Estimates for ideal, clean interfaces

compound  method  remark  W_sep [J/m2]
P21/c TaON(100) on P2/c ScNbO4(010)  ML-predicted r²SCAN+rVV10  -  1.83
I4/mmm PbF₄(001) covered by C2/m TiO(201̄)  ML-predicted r²SCAN+rVV10  this method failed a lab check: work of separation  6.93
Fm-3m Ag(100) on P43212 Cu2S(101)  ML-predicted r²SCAN+rVV10  this method failed a lab check: work of separation  1.35
P6₃/mmc Ti₂GaN(0001) covered by Pnma ZrGe(001)  ML-predicted r²SCAN+rVV10  -  3.77
Pm-3m Po(100) on P2/c GdTaO4(001)  ML-predicted r²SCAN+rVV10  this method failed a lab check: work of separation  0.33
R3̄m La₂GeI₂(0001) covered by P6₃/mcm Hf₅Al₃N(0001)  ML-predicted r²SCAN+rVV10  this method failed a lab check: work of separation  0.97
I4₁/amd ScPO₄(100) covered by F4̄3m ZnTe(110)  ML-predicted r²SCAN+rVV10  -  0.48
P3̄m1 CaMg₂Bi₂(0001) covered by I4/mmm HfH₂(101)  ML-predicted r²SCAN+rVV10  this method failed a lab check: work of separation  0.96
Fd3̄m Ge(110) covered by Fm3̄m Ag(110)  ML-predicted r²SCAN+rVV10  this method failed a lab check: work of separation  1.64
Cmcm ZrSi₂(021) covered by Fm3̄m CoSi₂(110)  ML-predicted r²SCAN+rVV10  -  2.92
I4̄2d SiO₂(001) covered by R3̄c IrF₃(101̄1)  ML-predicted r²SCAN+rVV10  -  1.59
Pm3̄n V₃Sb(110) covered by C2/m Pt₃Si(110)  ML-predicted r²SCAN+rVV10  -  5.33
Fm3̄m Co(100) covered by P6₃/mmc VP(101̄0)  ML-predicted r²SCAN+rVV10  -  3.42
P42/mnm Ti2N(210) on Pm-3m HoTl(111)  ML-predicted r²SCAN+rVV10  -  2.71
P6₃/mmc CuS(0001) covered by Pnma Co₂Si(001)  ML-predicted r²SCAN+rVV10  -  2.21
P3̄m1 HfSe₂(0001) covered by Pnma Ni₃B(010)  ML-predicted r²SCAN+rVV10  this method failed a lab check: work of separation  1.53
P63/mmc Hf3Al3C5(0001) on R-3m Pt3Te4(0001)  ML-predicted r²SCAN+rVV10  -  1.47
Pm3̄n Mo₃Ge(100) covered by P6₃/mmc Ta₄AlC₃(0001)  ML-predicted r²SCAN+rVV10  -  4.43
Cmc21 Zn2PN3(100) on I41/amd TiO2(101)  ML-predicted r²SCAN+rVV10  -  0.71
P4/nmm BaZrN₂(001) covered by Fm3̄m ThSe(100)  ML-predicted r²SCAN+rVV10  this method failed a lab check: work of separation  1.21
Pnma MoGe₂(100) covered by P6₃/mmc Ti₂AlN(0001)  ML-predicted r²SCAN+rVV10  -  4.22
P2₁/m ZrS₃(001) covered by P3̄m1 PdTe₂(0001)  ML-predicted r²SCAN+rVV10  this method failed a lab check: work of separation  0.32
Cmcm NiB(010) covered by P6₃/mmc Be(0001)  ML-predicted r²SCAN+rVV10  -  3.07
Fm3̄m Rb₂Se(110) covered by I4̄2d CuInS₂(110)  ML-predicted r²SCAN+rVV10  -  0.8